Every entry in this file is a machine-learned estimate of what the listed functional would return, not a calculated or measured result. Some random noise has been added.

For the Nb interstitial at the interface that Si(110) forms with TaV2 (remark: an idealized interface), the energy of segregation (dopant at the optimal interface site minus dopant in the semiconductor) expected from ML-estimated DFT-r2SCAN is about -2.7 eV.
Property: dopant segregation energy (best interface site relative to the semiconductor interior, negative if the interface is preferred); system: an extra Cl atom between lattice sites at the Si(110) face beneath a layer of Lu (remark: an idealized interface); ML-estimated DFT-r2SCAN value: -4.6 eV.
What does ML-estimated DFT-r2SCAN give for the best-site segregation energy of an interface between Cr3Si and SiGe(110) containing C at a site normally held by Si (remark: an idealized interface)? -0.9 eV.
If ML-estimated DFT-r2SCAN is used for the Sc_i defect at the junction of Ni5Ga3 and Si(111) (remark: an idealized interface), the resulting dopant segregation energy (best interface site relative to the semiconductor interior, negative if the interface is preferred) is -3.0 eV.
The predicted interfacial segregation energy (energy at the preferred interface site, taking the semiconductor interior as zero) for P occupying one Si site at an interface site in the YCu5/Si(110) stack (remark: an idealized interface), using ML-estimated DFT-r2SCAN, is -1.7 eV.
Using ML-estimated DFT-r2SCAN, we find that the interfacial segregation energy (energy at the preferred interface site, taking the semiconductor interior as zero) for the ZrMo2/Si(100) heterointerface hosting one N atom in an interstitial position (remark: an idealized interface) is about -2.49 eV.
System: the Ni2Si (Co2Si type)/Ge(110) heterointerface hosting the P-on-Ge substitution (remark: an idealized interface); functional: ML-estimated DFT-r2SCAN; solute segregation energy (energy with the dopant at its preferred interface site less that with it in the semiconductor): -1.9 eV.
For an extra vanadium atom between lattice sites sitting between the Pd film and the SiGe(110) surface (remark: an idealized interface), the ML-estimated DFT-r2SCAN segregation energy (best interface site versus semiconductor bulk, negative values favour pile-up) is -2.88 eV.
The short answer is that the ML-estimated DFT-r2SCAN minimum segregation energy (interface minus semiconductor interior, at the most favourable site) for one Li atom in an interstitial position at the junction of LaGa2 (relaxed from COD 8101139) and Si(110) (remark: an idealized interface) is about -0.53 eV.
System: one Pd atom in an interstitial position at the boundary between Si(110) and a film of Ti (remark: an idealized interface); functional: ML-estimated DFT-r2SCAN; minimum segregation energy (interface minus semiconductor interior, at the most favourable site): about -2.50 eV.
The interfacial segregation energy (energy at the preferred interface site, taking the semiconductor interior as zero) that ML-estimated DFT-r2SCAN assigns to the As-on-Ge substitution at the interface of ErSi on Ge(100) (remark: an idealized interface) is -1.2 eV.
If ML-estimated DFT-r2SCAN is used for the Al_Si substitutional defect in the interfacial region of ErSi (CrB type)/Si(110) (remark: an idealized interface), the resulting segregation energy (negative when the best interface site is more stable than a site inside the semiconductor) is -0.5 eV.
The predicted interface segregation energy (referenced to the dopant inside the semiconductor, negative if the best interface site attracts it) for the Zn_Si substitutional defect where MoB meets SiGe(100) (remark: an idealized interface), using ML-estimated DFT-r2SCAN, is about -0.9 eV.
Property: segregation energy (energy change on moving the dopant from inside the semiconductor to its most stable interface site); system: a single Ru interstitial at the boundary between SiGe(100) and a film of a-Ti0.8Si0.2O2 (remark: an idealized interface; a learned potential made the glass); ML-estimated DFT-r2SCAN value: -0.2 eV.
